# Values estimated by a neural network for possibly hypothetical materials (not simulated directly)

1. HgSbAs [P3m1], (10-11) surface: ML-r2SCAN workfunction 4.4 eV